Predictions of a model fitted to DFT for real and hypothetical materials.

Calculations on amorphous Ir58Si18Ba16Hf8 oxide with ML-r²SCAN+rVV10 (remark: a learned potential made the glass) yield a formation energy per atom (E_form) of -2.21 eV atom⁻¹.
Calculations on a-Fe38B51Co11 with ML-r²SCAN (remark: a learned potential made the glass; the modulus is about 15% above a fully relaxed glass's) yield an E-modulus of 237 GPa.
With ML-r²SCAN+U, we obtain for Co7InV6Zr3O32 (Cmc2_1, #36) (remark: without LO-TO splitting) a highest phonon wavenumber at q = 0 (without LO–TO splitting) of 959 1/cm.
With ML-HSE06, we obtain for HfCrSbO6(10-1) (P2_1/m, #11) (from the bulk band edges) an ionisation energy of 7.42 eV.
Calculations on CaCGeO5 (P1, #1) with ML-r²SCAN yield an effective mass of electrons of 0.62 m_e.
With ML-r²SCAN+rVV10, we obtain for Ti2Ba15Si7As6 (P-4m2, #115) an average linear thermal expansion coefficient at room temperature of 12.9 10⁻⁶/K.
With ML-r²SCAN, we obtain for MoNi on amorphous HfO2 (remark: a learned potential made the glass) an unrelaxed Wad of 2.37 J/m2.
Calculations on a pair of Rh_Na and Na_Rh antisite defects in intermetallic NaRh6In5 (C2/m, #12) (charge: 0) with ML-r²SCAN yield a formation energy of a pair of neighbouring anti-site defects of 0.95 eV.
With ML-r²SCAN+U, we obtain for V2ZnSnO4 (P2/m) a formation energy of -1.78 eV atom⁻¹.
With ML-r²SCAN+rVV10, we obtain for Bi3Ni2Tl2NbAs (P4/mmm, #123) a shear modulus G of 16.7 GPa.
Calculations on single-layer ZrSe3 contacted by ZrN(100) with ML-r²SCAN+rVV10 with HSE06 band edges (remark: this method failed a lab check) yield an n-type barrier height of 0.29 eV.
With ML-r²SCAN+rVV10, we obtain for a pair of Hg_Ge and Ge_Hg antisite defects in Al2HgGeAs4 (I-42m, #121) (charge: 0) a formation energy of a pair of neighbouring anti-site defects of 1.38 eV.
Calculations on BL NbOCl2 with ML-r²SCAN+rVV10 (remark: this method failed a lab check) yield a work of adhesion of 0.218 J/m2.
Calculations on the copper molybdenum palladium oxide Cu2Mo12Pd4O33 (C2/c, #15) with ML-r²SCAN yield an ε∞ (r2SCAN) of 10.6.
With ML-r²SCAN+rVV10 with HSE06 band edges, we obtain for Pnma Na2S5(011) on a P6_3/m Ba4Ta2O9(10-10) substrate a VBO (Na2S5 − Ba4Ta2O9) of 0.56 eV.
Calculations on intermetallic Cr5Rh6Pd (Immm, #71) with ML-r²SCAN yield a formation energy of -0.11 eV atom⁻¹.
Calculations on P6_3/mmc Zn(0001) deposited on Cmc2_1 HfGeTe4(010) with ML-r²SCAN+rVV10 (remark: this method failed a lab check) yield an interfacial work of separation of 0.36 J/m2.
With ML-r²SCAN, we obtain for a neutral Pt vacancy (VPt) in intermetallic BaMg2PtCu (P4/nmm, #129) (under platinum-rich conditions) a defect formation energy of 2.23 eV.
With ML-r²SCAN with hybrid band edges, we obtain for a-Sn2Nd2O7/4H-SiC (remark: a learned potential made the glass; this method failed a lab check; 4f levels left out) a conduction band offset (CBO, Sn2Nd2O7 relative to 4H-SiC) of -1.03 eV.
With ML-r²SCAN+rVV10, we obtain for P-6m2 WC(11-20) deposited on P4/nmm SnO(001) (remark: this method failed a lab check) an interfacial work of separation of 1.47 J/m2.
Calculations on P-4m2 CdZnTe2(100) [zincblende (110)] on F-43m GaN(110) with ML-r²SCAN+rVV10 (remark: this method failed a lab check) yield an interfacial work of separation of 0.80 J/m2.
With ML-r²SCAN with HSE06 band edges, we obtain for Zr incorporated on the Si sublattice (ZrSi) in Si5O13C2 (C2, #5) (remark: further charges may be stable) a charge-state transition level (0/-) referenced to the VBM of 5.77 eV.
Calculations on intermetallic CaLa2Y(11-20) (R3m, #160) with ML-r²SCAN yield a specific surface energy of 0.73 J/m2.
With ML-r²SCAN+rVV10, we obtain for the copper indium gallium selenide CuIn3Ga2Se2 (P-6, #174) a formation energy of -0.25 eV atom⁻¹.